Please note that all values here are machine-learned estimates of the indicated method's results, not actual calculations or measurements. Some random noise has been added.

In the ML-estimated r²SCAN description of an overlayer of Pd(001) on TaN-ended TaN(10-11) (tungsten carbide structure) with chromium at an areal density of 11.1 nm^-2 at the buried interface (remark: not checked against measurements), the relaxed separation energy per unit area is 3.66 J/m2.
In the case of sulfur on a host lattice site located at the Ge(111)/RhO<sub>2</sub> (relaxed from COD 1538934) boundary (remark: an idealized interface), the segregation energy from ML-estimated r²SCAN is about -2.47 eV.
Next is a nearest-neighbor As_Zn–C_Zn pair in ZnSe, where ML-estimated HSE06 puts the pair binding energy (neutral defects, positive means attraction) at 0.8 eV.
In this work, the binding energy (neutral pair from neutral constituents, positive = bound) for the Cl(S)-C(i) associate in molybdenite (molybdenum disulfide) (P6_3/mmc) at the ML-estimated HSE06 level is about -0.3 eV.
At the ML-estimated r²SCAN level, the relaxed separation work (lower of the values for leaving the impurity on the film or on the substrate) for V<sub>2</sub>C(111) (ζ-Fe2N type) coated with Sr(111), with 11.2 hydrogen atoms per square nanometre at the boundary (remark: not checked against measurements) is 1.5 J/m2.
The ML-estimated r2SCAN+rVV10 value of the relaxed work of separation for Be(0001) on Ti-ended TiB<sub>2</sub>(0001) (aluminium diboride type) with 6.3e14 atoms/cm² of chlorine between them (remark: this method has passed no lab check, and failed one on pairs that react) is about 0.2 J/m2.
The binding energy (positive = bound) for neutral defects that ML-estimated HSE06 assigns to the (Be(Si) + Ru(Si)) complex in zinc-blende SiGe (alloy with ordered site occupancy) is about 0.42 eV.
For selenium on the Ge sublattice placed at the Ir<sub>2</sub>Si-on-Ge(100) interface (remark: an idealized interface), the solute segregation energy (energy with the dopant at its preferred interface site less that with it in the semiconductor) at the ML-estimated r²SCAN level of theory is about -1.8 eV.
The short answer is that the ML-estimated r²SCAN dopant segregation energy for an extra cobalt atom between lattice sites sitting between the TaSi<sub>2</sub> film and the Ge(111) surface (remark: an idealized interface) is -2.89 eV.
For the best-site segregation energy (interface minus semiconductor interior) for YNi on Si(100) with magnesium at a site normally held by Si at the interface (remark: an idealized interface), the ML-estimated r²SCAN value is -2.4 eV.
ML-estimated HSE06 | a defect pair of a Bi substitutional and a Li interstitial in diamond cubic elemental silicon (Fd3̄m, cubic) | pair binding energy (neutral defects, isolated defects minus complex) | 0.0 eV
The ML-estimated r²SCAN result for the relaxed separation energy per unit area of Sb(0001) bonded to Si-ended CoSi(111) (FeSi type) with 7.5 sulfur atoms per square nanometre in between (remark: not checked against measurements) is 0.1 J/m2.
The ML-estimated HSE06 prediction for the pairing energy (neutral pair from neutral constituents, isolated defects minus complex) of the lanthanum–tellurium complex (LaZr–TeO) in monoclinic ZrO₂ (P2₁/c) is 1.4 eV.
Based on ML-estimated HSE06, the association energy (neutral pair from neutral constituents, isolated defects minus complex) for the Zr-Mn pair (ZrSi–MnSi) in diamond cubic Si (Fd-3m) is estimated at 1.8 eV.
The ML-estimated r²SCAN interfacial work of separation for a film of NiAl(110) on Sc-ended ScB<sub>2</sub>(11-21) (aluminium diboride type) with boron at an areal density of 10.7 nm^-2 at the interface (remark: not checked against measurements) is about 3.2 J/m2.
